These calculated values have been blurred a little, so none is exact

{"formula": "ordered Hf0.5Zr0.5O2", "sg": "No. 7", "case": "nearest-neighbor C_O–H_i pair, an ordered alloy", "xc": "approximate HSE06", "remark": "the host may rearrange around C_O(+4)", "binding energy E_b for C_O•••• + H_i• → (C_O–H_i)••••• (> 0 is attractive) [eV]": -0.27}
{"formula": "zinc-blende gallium monophosphide", "sg": "No. 216", "case": "nearest-neighbor S_P–H_i pair", "xc": "approximate HSE06", "binding energy E_b for S_P• + H_i′ → (S_P–H_i)× (> 0 is attractive) [eV]": 0.59}
{"formula": "o-hafnium(IV) oxide", "sg": "No. 29", "case": "nearest-neighbor Sc_Hf–Ta_Hf pair", "xc": "approximate HSE06", "remark": "some electrons of Sc_Hf–Ta_Hf(-6) may be the host's own; Sc_Hf–Ta_Hf(-6) may not be converged; some electrons of Ta_Hf(-5) may be the host's own; Ta_Hf(-5) may not be converged", "binding energy E_b for Sc_Hf′ + Ta_Hf′′′′′ → (Sc_Hf–Ta_Hf)′′′′′′ (> 0 is attractive) [eV]": -0.44}
{"formula": "wurtzite gallium mononitride", "sg": "No. 186", "case": "nearest-neighbor Fe_Ga–F_i pair", "xc": "approximate HSE06", "remark": "Fe_Ga–F_i can rearrange into a lower defect; F_i can rearrange into a lower defect", "binding energy E_b for neutral pair from neutral constituents (> 0 is attractive) [eV]": 0.25}
{"formula": "4H-carborundum", "case": "nearest-neighbor F_C–Si_C pair", "xc": "approximate HSE06", "binding energy E_b for F_C• + Si_C× → (F_C–Si_C)• (> 0 is attractive) [eV]": 1.34}
{"formula": "B1 magnesium monoxide", "case": "nearest-neighbor Sc_Mg–V_O pair", "xc": "approximate HSE06", "binding energy E_b for Sc_Mg• + V_O× → (Sc_Mg–V_O)• (> 0 is attractive) [eV]": -0.17}
{"formula": "c-elemental silicon", "case": "nearest-neighbor Ge_Si–H_i pair", "xc": "approximate HSE06", "binding energy E_b for Ge_Si× + H_i′ → (Ge_Si–H_i)′ (> 0 is attractive) [eV]": 0.17}
{"formula": "alpha-aluminum(III) oxide", "sg": "No. 167", "case": "nearest-neighbor La_Al–V_Al pair", "xc": "approximate HSE06", "remark": "La_Al–v_Al(+2) can rearrange into a lower defect; the host may rearrange around La_Al–v_Al(+2); La_Al–v_Al can rearrange into a lower defect; the host may rearrange around v_Al(+1); v_Al can rearrange into a lower defect", "binding energy E_b for La_Al• + V_Al• → (La_Al–V_Al)•• (> 0 is attractive) [eV]": 1.82}
{"formula": "alpha-quartz silicon(IV) oxide", "case": "nearest-neighbor Ga_Si–K_i pair", "xc": "approximate HSE06", "binding energy E_b for Ga_Si′ + K_i• → (Ga_Si–K_i)× (> 0 is attractive) [eV]": 1.21}
{"formula": "wurtzite AlN", "sg": "P63mc", "case": "S on N's site next to interstitial N", "xc": "approximate HSE06", "remark": "the host may rearrange around S_N–N_i(-2)", "binding energy E_b for S_N• + N_i′′′ → (S_N–N_i)′′ (> 0 is attractive) [eV]": 1.99}
{"formula": "monoclinic zirconium(IV) oxide", "sg": "No. 14", "case": "nearest-neighbor N_O–N_O pair", "xc": "approximate HSE06", "binding energy E_b for N_O•• + N_O•• → (N_O–N_O)•••• (> 0 is attractive) [eV]": 3.51}
{"formula": "indium gallium zinc oxide", "sg": "No. 10", "case": "nearest-neighbor Al_Zn–V_Ga pair, an ordered alloy", "xc": "approximate HSE06", "remark": "the host may rearrange around Al_Zn–v_Ga(+1); Al_Zn–v_Ga can rearrange into a lower defect; the host may rearrange around v_Ga(0); v_Ga can rearrange into a lower defect", "binding energy E_b for Al_Zn• + V_Ga× → (Al_Zn–V_Ga)• (> 0 is attractive) [eV]": 0.92}
{"formula": "β-gallium sesquioxide", "sg": "No. 12", "case": "nearest-neighbor Ca_Ga–V_O pair", "xc": "approximate HSE06", "binding energy E_b for Ca_Ga× + V_O•• → (Ca_Ga–V_O)•• (> 0 is attractive) [eV]": 0.69}
{"formula": "2H-MoS2", "sg": "P63/mmc", "case": "F on S's site next to W on Mo's site", "xc": "approximate HSE06", "binding energy E_b for Fermi level at the valence band maximum (> 0 is attractive) [eV]": -0.14}
{"formula": "BN", "sg": "F-43m", "case": "C on N's site next to Si on B's site", "xc": "approximate HSE06", "binding energy E_b for C_N× + Si_B• → (C_N–Si_B)• (> 0 is attractive) [eV]": -0.06}
{"formula": "bixbyite In2O3", "sg": "Ia-3", "case": "F on O's site next to Mo on In's site", "xc": "approximate HSE06", "binding energy E_b for F_O• + Mo_In•• → (F_O–Mo_In)••• (> 0 is attractive) [eV]": -0.88}
{"formula": "A-lanthanum sesquioxide", "case": "nearest-neighbor F_O–N_O pair", "xc": "approximate HSE06", "remark": "F_O–N_O(+1) is lower with its parts further apart", "binding energy E_b for F_O• + N_O× → (F_O–N_O)• (> 0 is attractive) [eV]": -0.39}